Surrogate-model predictions

ML-hybrid DFT (HSE06) run on baddeleyite-type HfO₂, Ni interstitial next to the vanadium interstitial (remark: shallow levels aren't counted) finished: (+1/0) charge transition level above the VBM = 3.97 eV
ML-estimated hybrid DFT (HSE06) run on monoclinic Ga₂O₃, As_Ga-Fᵢ (remark: shallow levels aren't counted) finished: (+1/-1) charge transition level above the VBM = 3.23 eV
ML-predicted hybrid DFT (HSE06) run on 2H-MoS₂, Fe_Mo-Moᵢ (remark: shallow levels aren't counted) finished: (+2/+1) charge transition level above the VBM = 0.82 eV
ML-estimated hybrid DFT (HSE06) run on cubic Sc2O3 (space group Ia-3), Ag on Sc's site next to Ge on Sc's site (remark: shallow levels aren't counted) finished: (-1/-3) charge transition level above the VBM = 4.44 eV
ML-predicted hybrid DFT (HSE06) run on cubic Y₂O₃ (space group Ia-3, No. 206), As_O-F_O (remark: shallow levels aren't counted) finished: (+6/+4) charge transition level above the VBM = 0.74 eV
surrogate hybrid DFT (HSE06) run on corundum (Al₂O₃), As_O-Y_Al (remark: shallow levels aren't counted) finished: (+4/+3) charge transition level above the VBM = 0.76 eV
estimated hybrid DFT (HSE06) run on cubic BAs (space group F-43m, No. 216), F_As-V_As (remark: shallow levels aren't counted) finished: (+1/0) charge transition level above the VBM = 0.91 eV
ML-predicted hybrid DFT (HSE06) run on wurtzite ZnO (space group P63mc), Se on O's site next to Sn on Zn's site (remark: shallow levels aren't counted) finished: (+2/+1) charge transition level above the VBM = 2.34 eV
ML-predicted hybrid DFT (HSE06) run on AlN, W_Al-V_N (remark: shallow levels aren't counted) finished: (+1/0) charge transition level above the VBM = 3.37 eV
ML-predicted hybrid DFT (HSE06) run on InGaZnO4 (space group P2/m), Ge on In's site next to Zn on Ga's site, an ordered alloy (remark: shallow levels aren't counted) finished: (+1/0) charge transition level above the VBM = 0.37 eV
surrogate hybrid DFT (HSE06) run on 4H-SiC (space group P63mc), Ga on Si's site next to Ru on C's site (remark: shallow levels aren't counted) finished: (+1/0) charge transition level above the VBM = 2.18 eV
surrogate hybrid DFT (HSE06) run on InP, Ga_P-N_P (remark: shallow levels aren't counted) finished: (+1/0) charge transition level above the VBM = 0.54 eV
ML-hybrid DFT (HSE06) run on quartz (SiO₂) (space group P3₂21, No. 154), Be_Si-Oᵢ (remark: shallow levels aren't counted) finished: (+2/+1) charge transition level above the VBM = 0.22 eV
estimated hybrid DFT (HSE06) run on tetragonal SrTiO₃ (space group I4/mcm, No. 140), Be_Sr-La_Ti (remark: shallow levels aren't counted) finished: (0/-1) charge transition level above the VBM = 0.84 eV
estimated hybrid DFT (HSE06) run on GaN, In_Ga-Cuᵢ (remark: shallow levels aren't counted) finished: (+1/-1) charge transition level above the VBM = 3.11 eV
estimated hybrid DFT (HSE06) run on zinc-blende ZnS (space group F-43m), La on Zn's site next to interstitial Fe (remark: shallow levels aren't counted) finished: (+2/+1) charge transition level above the VBM = 1.68 eV